| crystal | symmetry | theory | cohesive energy of the solid [eV/atom] |
|---|---|---|---|
| HfTiNb2Fe2Ni8 | Immm | ML-r2SCAN meta-GGA | 5.33 |
| monoclinic LaSb4Mo | C2/m | ML-r2SCAN meta-GGA | 3.79 |
| Ba2ScIr2O2 | I4/mmm | ML-r2SCAN meta-GGA | 5.79 |
| orthorhombic Zn3HfO5 | Cmcm | ML-r2SCAN meta-GGA | 4.96 |
| orthorhombic Ir2Al3 | Immm | ML-r2SCAN meta-GGA | 5.87 |
| orthorhombic CdCu3Pt2Ti2O12 | Pmmn | ML-r2SCAN meta-GGA | 4.89 |
| rhombohedral Hf3C2S2 | R-3m | ML-r2SCAN meta-GGA | 7.10 |
| hexagonal Zr2PdAs2 | P6_3/mmc | ML-r2SCAN+rVV10 | 5.59 |